# Properties predicted by machine learning (not calculations)

Co3Ir7 (101) [C2/m] by ML-RPBE -> RPBE adsorption energy of H -0.40 eV
GaZn2Zr (111) [P4/mmm] by ML-DFT (r2SCAN) -> energy of fluorine adsorption with the regularized-restored SCAN (r²SCAN) functional -1.97 eV
O15Ti16 (10-14) [R-3m] by ML-RPBE -> RPBE adsorption energy of N -2.96 eV
Be2Cd (111) [Fd-3m] by ML-DFT (r2SCAN) -> OOH adsorption energy using the regularized-restored SCAN (r²SCAN) functional 2.57 eV
As6Ir5Nb3ReSb3 (10-10) [P-3] by an ML model of the study of adsorption in HSE06 (starting from r2SCAN+rVV10's structures) -> DFT-HSE06 adsorption energy of atomic hydrogen -0.77 eV
Ba2CS4 (110) [Ama2] by an ML model of the study of adsorption in HSE06+D4 (starting from r2SCAN+rVV10's structures) -> hydrogen adsorption energy E_ads at the HSE06-D4 level 1.02 eV
Ru5Sc2Si2Ta (100) [P4/mbm] by ML-RPBE -> RPBE adsorption energy of N -1.22 eV
Pt21V6Sb2 [Fm-3m], (111) surface by ML-RPBE -> RPBE adsorption energy of H -0.35 eV
Al2As2Sr (20-1) [P2/m] by ML-DFT (r2SCAN) -> H2O adsorption energy using the regularized-restored SCAN (r²SCAN) functional -0.90 eV
SrAu10Zn2 [Fmmm], (110) surface by ML-DFT (r2SCAN) -> energy of fluorine adsorption with the regularized-restored SCAN (r²SCAN) functional -1.13 eV
CuGeZr4 (321) [I422] by ML-DFT (r2SCAN) -> energy of hydrogen adsorption with the regularized-restored SCAN (r²SCAN) functional -1.21 eV
Co4PdPt4 (114) [I4/mmm] by ML-RPBE -> RPBE adsorption energy of N 0.23 eV
As10N6Sb5Se9Y30 (111) [P4/mmm] by ML-RPBE -> RPBE adsorption energy of Cl -2.35 eV
Os3W (0001) [P63/mmc] by an ML model of the study of adsorption in HSE06 (starting from r2SCAN's structures) -> DFT-HSE06 adsorption energy of atomic hydrogen -0.78 eV
Ca2CrInO5 (100) [P-1] by ML-RPBE -> RPBE adsorption energy of O 1.23 eV
IrO4Pd (100) [Cmmm] by ML-RPBE -> RPBE adsorption energy of S 0.07 eV
Ba4In2O7 [P21/c], (001) surface by ML-DFT (r2SCAN) -> CH3 adsorption energy using the regularized-restored SCAN (r²SCAN) functional 0.85 eV
Nd2O15W4 (010) [P-1] by ML-RPBE -> RPBE adsorption energy of N 2.69 eV
GePd (110) [Pm-3m] by ML-DFT (r2SCAN) -> H2O adsorption energy using the regularized-restored SCAN (r²SCAN) functional -0.28 eV
Ca2Pt3Sb (0001) [R-3m] by an ML model of the study of adsorption in HSE06 (starting from r2SCAN's structures) -> DFT-HSE06 adsorption energy of atomic nitrogen 0.56 eV
Bi2Cu3GeSe9V (001) [P-1] by ML-DFT (r2SCAN) -> CO adsorption energy using the regularized-restored SCAN (r²SCAN) functional -0.43 eV
RuSiZr (100) [C2/m] by an ML model of the study of adsorption in HSE06 (starting from r2SCAN's structures) -> DFT-HSE06 adsorption energy of atomic hydrogen -0.81 eV
CeCr2Nb6 [Immm], (121) surface by ML-DFT (r2SCAN) -> energy of chlorine adsorption with the regularized-restored SCAN (r²SCAN) functional -2.76 eV
CeLi3Te4 [I-42m], (101) surface by ML-DFT (r2SCAN) -> energy of hydrogen adsorption with the regularized-restored SCAN (r²SCAN) functional -0.06 eV
Sc6GeS5 [C2/m], (10-1) surface by ML-RPBE -> ΔE_ads(OH) at the RPBE level -0.94 eV
AlPd2Pt (104) [P4/nmm] by ML-DFT (r2SCAN) -> energy of fluorine adsorption with the regularized-restored SCAN (r²SCAN) functional -1.00 eV
GaRbTe2 (110) [I-42d] by an ML model of the study of adsorption in HSE06+D4 (starting from r2SCAN's structures) -> E_ads of CO (HSE06+D4) -0.30 eV
Ga5MnSc6 (123) [Immm] by ML-RPBE -> RPBE adsorption energy of Cl -2.40 eV
Hf2NiPd3 (111) [Fm-3m] by ML-DFT (r2SCAN) -> CO adsorption energy using the regularized-restored SCAN (r²SCAN) functional -2.06 eV
Zr4TiY5 [I4/m], (001) surface by ML-DFT (r2SCAN) -> energy of fluorine adsorption with the regularized-restored SCAN (r²SCAN) functional -3.18 eV
B7NiSc3 (130) [Cmcm] by an ML model of the study of adsorption in HSE06+D4 (starting from r2SCAN+rVV10's structures) -> E_ads of CO (HSE06+D4) -2.37 eV
Ag15Mg13Pt5 (11-1) [Cm] by ML-DFT (r2SCAN) -> OH adsorption energy using the regularized-restored SCAN (r²SCAN) functional -1.38 eV